Rough figures, taken from calculations and perturbed at random.

Approximate HSE06 predicts the three-dimensional migration energy for migration of the $\mathrm{Al_{Si}}$–$\mathrm{Va_{Si}}$ pair in cubic SiC (No. 216, 3C, singly negative) (remark: The program warned of excitonic_instability at the lowest form or on the highest hop, so an electronic state may not be the lowest; At the highest saddle the closed shell isn't the lowest electronic state; If the spin changes on the way, to 2 unpaired electrons, the barrier in r2SCAN could be as low as 4.79 eV; If the spin changes on the way, to 2 unpaired electrons, the barrier in HSE06 could be as low as 5.42 eV) to be about 6.12 eV.
At the approximate HSE06 level, the migration barrier in the (0 0 1) plane for migration of the phosphorus interstitial in hexagonal GaN (No. 186, wurtzite, singly negative) (remark: In r2SCAN a form with the displaced host atom further from the guest, or the host further rearranged, lies up to 0.5 eV below the lowest compact form) is 1.71 eV.
Result for migration of the vanadium interstitial in cubic MgO (No. 225, rock-salt, triply positive, unpaired electrons: 2) (remark: In r2SCAN a form with the displaced host atom further from the guest, or the host further rearranged, lies up to 0.7 eV below the lowest compact form), approximate r2SCAN level, three-dimensional migration energy: 0.69 eV.
Approximate r2SCAN puts the three-dimensional migration energy for migration of the iron interstitial in cubic In$_{2}$O$_{3}$ (No. 206, bixbyite, doubly positive, unpaired electrons: 4) at 0.8 eV.
Our approximate r2SCAN estimate of the three-dimensional migration energy for Pd migration by the interstitial mechanism in SiC (F-43m, 3C, charge +1, unpaired electrons: 1) is about 1.4 eV.
With the approximate r2SCAN functional, the three-dimensional migration energy for migration of the hafnium interstitial in cubic InP (No. 216, zinc-blende, doubly positive) works out to about 1.0 eV.
The approximate r2SCAN prediction for the three-dimensional migration energy of migration of the oxygen interstitial in cubic Ni (No. 225, fcc) is about 0.7 eV.
The three-dimensional migration energy that approximate HSE06 assigns to migration of the $\mathrm{Bi_{Si}}$–$\mathrm{Va_{Si}}$ pair in cubic SiC (No. 216, 3C, singly negative, unpaired electrons: 2) (remark: The final single points moved r2SCAN's barrier by +0.19 eV, so it depends on the k-points, or on which electronic state a run finds; At the lowest form or the saddle a carrier is only weakly bound, and spreads over much of the supercell; In HSE06 the form with 0 unpaired electrons is 0.09 eV lower, and its own barrier is 4.93 eV) is 4.14 eV.
For reference, the approximate r2SCAN migration barrier in the (0 0 1) plane for Cr migration by the interstitial mechanism in BN (P63/mmc, hexagonal, charge +1, unpaired electrons: 5) is about 0.08 eV.
Approximate HSE06 migration barrier E$_{m}$ in the [0 0 1] direction for B migration by the interstitial mechanism in SiO2 (P3221, α-quartz, charge +3): 1.15 eV.
Note that the approximate r2SCAN three-dimensional migration energy for migration of the lanthanum interstitial in cubic C (No. 227, diamond-cubic, triply positive) (remark: In r2SCAN, with 2 unpaired electrons, a form that isn't compact lies up to 1.6 eV below the one that the barrier counts from) is 2.50 eV.
